Estimates, from a fitted model

Columns: ML-estimated Young's modulus E [GPa]; ML-estimated formation enthalpy [eV/atom]; ML-estimated Debye temperature [kelvin]; ML-estimated highest optical mode frequency [cm⁻¹]
LiCoBrO4, 61 -0.99 334 840
YSc0.2Fe0.8O3, 206 -3.01 534 680
Ti2V7.68Nb0.32C9N, 430 -0.68 839 810
TiSi0.61N0.39, 308 -1.19 675 580
Li2ZrCr3O12, 69 -2.17 392 970
Nb0.1V0.9I, 35.9 -0.55 162 300
ZrTi2, 95 -0.04 305 220
AlDy0.9Ho0.1, 99 -0.49 285 310
B4C0.25N0.75, 475 -0.39 1378 1400
Hf3Mn2Sn6, 135 -0.35 255 230
Ni7N3, 185 0.02 421 630
Ge4LiP2Sm2, 109 -0.79 317 360
Al6Mo, 213 -0.23 589 400
ScCoO3, 279 -2.59 616 690
AlGeSe [#166], 54 -0.68 256 410
Hf0.74V0.26B2, 538 -0.97 734 890